# Values estimated by a neural network

ML-r2SCAN+rVV10 gives Ra4Hf4Ti2S3O13 (#8) an energy of formation of -3.29 eV per atom.
ML-r2SCAN meta-GGA gives InGeSe3 (#148) (remark: without LO-TO splitting) a top optical phonon of 322 cm⁻¹.
ML-r2SCAN meta-GGA gives the (112) facet of Sr2MgO2Br2 (#139) an ionization potential of 4.72 eV.
ML-HSE06 hybrid DFT gives KB4N4H (P21/c) a predicted band gap of 4.29 eV.
ML-r2SCAN meta-GGA predicts that paired Au-on-Pt and Pt-on-Au antisites in PtAu (#164) (charge: 0) has an energy to exchange two nearby atoms of 0.14 eV.
ML-r2SCAN+rVV10 with HSE06 band edges predicts that P213 CoSi(110) on Cm AlGa3N4(010) [wurtzite (11-20)] (remark: this method failed a lab check) has an electron barrier of 1.28 eV.
an ML model of the study of adsorption in HSE06+D4 (starting from r2SCAN's structures) gives the (11-20) surface of Ba7Zn2Ni4Ir4Au8 (P-6m2) an adsorption energy of H by HSE06+D4 of -0.79 eV.
ML-r2SCAN meta-GGA predicts that the (211) facet of TlAl4As5 (#82) has a surface energy of 0.81 J/m².